Estimates for ideal, clean interfaces

Q: What does ML-r²SCAN+rVV10 give for P63/mmc PdTe(10-10) on Fd-3m Lu2Ti2O7(110) (remark: this method failed a lab check: work of separation)?
A: The work of separation is 0.3 J/m².

Task: estimate the ML-r²SCAN+rVV10 result for a film of MnIr(110) on GaF3(10-14) (remark: this method failed a lab check: work of separation).
Answer: work of separation 1.5 J/m²

Q: What does ML-r²SCAN+rVV10 give for Pnma Nb2C(100) on Pmn21 Ag3AsS4(010) (remark: this method failed a lab check: work of separation)?
A: The work of separation is 3 J/m².

Task: estimate the ML-r²SCAN+rVV10 result for a film of SnSb2Te4(0001) on MgB4(100).
Answer: work of separation 0.5 J/m²

Q: What does ML-r²SCAN+rVV10 give for a film of MgPd(110) on BaZnOS(110) (remark: this method failed a lab check: work of separation)?
A: The work of separation is 1.5 J/m².

Q: What does ML-r²SCAN+rVV10 give for Im-3m Li(100) on P4/mbm RbAlF4(001) (remark: this method failed a lab check: work of separation)?
A: The work of separation is 0.2 J/m².

Task: estimate the ML-r²SCAN+rVV10 result for a film of Lu(0001) on ZrTe5(010).
Answer: work of separation 1.9 J/m²

Task: estimate the ML-r²SCAN+rVV10 result for a film of K2S(110) on SiC(100) (F-43m).
Answer: work of separation 1.5 J/m²

Q: What does ML-r²SCAN+rVV10 give for a film of Mo2C(101) on BaZrO3(110) (remark: this method failed a lab check: work of separation)?
A: The work of separation is 1.8 J/m².

Task: estimate the ML-r²SCAN+rVV10 result for a film of Er(0001) on ZnV2O6(001) (remark: this method failed a lab check: work of separation).
Answer: work of separation 3.5 J/m²

Q: What does ML-r²SCAN+rVV10 give for Cmce LaOS(201) on R-3m KLaS2(10-14)?
A: The work of separation is 0.7 J/m².

Q: What does ML-r²SCAN+rVV10 give for a film of Ge2ON2(110) on Ca2Nb2O7(110)?
A: The work of separation is 1 J/m².

Q: What does ML-r²SCAN+rVV10 give for a film of MgCu2(100) on Cu(100)?
A: The work of separation is 3.2 J/m².

Q: What does ML-r²SCAN+rVV10 give for Pm-3m YPd3(110) on Pm-3m YbHg(100)?
A: The work of separation is 3.2 J/m².

Q: What does ML-r²SCAN+rVV10 give for a film of Ir4Si5(100) on Na(110)?
A: The work of separation is 1.6 J/m².

Q: What does ML-r²SCAN+rVV10 give for a film of Cu2SiSe3(010) on Cu2HgGeS4(110)?
A: The work of separation is 0.8 J/m².

Q: What does ML-r²SCAN+rVV10 give for a film of hexagonal Co(0001) on SrMg2Bi2(10-11) (remark: this method failed a lab check: work of separation)?
A: The work of separation is 1.4 J/m².

Q: What does ML-r²SCAN+rVV10 give for a film of Hf3Al3C5(0001) on PaAs(100)?
A: The work of separation is 2 J/m².

Q: What does ML-r²SCAN+rVV10 give for a film of BaAg5(11-21) on ZnGa2S4(100) (remark: this method failed a lab check: work of separation)?
A: The work of separation is 1 J/m².

Q: What does ML-r²SCAN+rVV10 give for a film of Al(111) on LaInO3(110) (remark: this method failed a lab check: work of separation)?
A: The work of separation is 1.7 J/m².

Task: estimate the ML-r²SCAN+rVV10 result for P6/mmm YB2(11-20) on F-43m CdS(100) (remark: this method failed a lab check: work of separation).
Answer: work of separation 1.9 J/m²

Task: estimate the ML-r²SCAN+rVV10 result for a film of ThSe(100) on Th(110).
Answer: work of separation 1.5 J/m²

Q: What does ML-r²SCAN+rVV10 give for Pm-3m PrMg(111) on P42/mnm TaO2(101)?
A: The work of separation is 2.4 J/m².

Q: What does ML-r²SCAN+rVV10 give for Fd-3m SrPd2(100) on I4/mmm Sr4P2O(001) (remark: this method failed a lab check: work of separation)?
A: The work of separation is 1.5 J/m².